Throughout this document, values are a machine-learned model's estimates of what the named functional would produce, not calculations or measurements. Some random noise has been added.

Modelling one C atom in an interstitial position in the interfacial region of tungsten/germanium(111) (remark: an idealized interface) with ML-predicted r2SCAN, one finds that the segregation energy per atom (most stable interface position minus a position inside the semiconductor) is -2.7 eV.
Result for one Al atom in place of a host Si atom sitting between the LaPd3 film and the SiGe(100) surface (remark: an idealized interface), ML-predicted r2SCAN level, best-site segregation energy (interface minus semiconductor interior): -1.0 eV.
Density functional theory with ML-predicted r2SCAN puts the interfacial dopant segregation energy for Te substituting for Ge at the YGa6 (relaxed from COD 1523759)/germanium(100) interface (remark: an idealized interface) at -1.53 eV.
Estimated work of adhesion (energy per area to part the interface into relaxed surfaces, leaving the impurity where the energy is lower) for the ruthenium(0001)/zircon-type yttrium orthovanadate (110) interface after the addition of 13.8 S atoms per square nanometre (remark: not checked against measurements) (ML-predicted r2SCAN): 0.2 J/m².
